Surrogate-model predictions

Calculations on the vacancy-oxygen pair (Vac<sub>O</sub>–O<sub>Al</sub>) in alpha-Al<sub>2</sub>O<sub>3</sub> with surrogate HSE06 (remark: shallow levels aren't counted) yield an ε(3-/4-) − E<sub>v</sub> of 7.23 eV.
With estimated HSE06, we obtain for P on Hf's site next to S on O's site in monoclinic HfO2 in P21/c (remark: shallow levels aren't counted) an ε(+/-) − E<sub>v</sub> of 4.22 eV.
With estimated HSE06, we obtain for the yttrium-carbon pair (Y<sub>C</sub>–C<sub>Si</sub>) in 4H-CSi (remark: shallow levels aren't counted) an ε(0/-) − E<sub>v</sub> of 2.2 eV.